Q: What does ML-r2SCAN give for the dilute limit of Y doping in Re (P6_3/mmc)?
A: The ΔH_sol (elemental solute reference) is 2.7 eV.